crystal & symmetry & theory & effective mass (holes) [m₀] \\
\hline
Ba$_4$Sc$_3$B$_2$Sb$_5$Pb$_6$O$_{30}$ & C2/c, no. 15 & ML-r²SCAN & 4 \\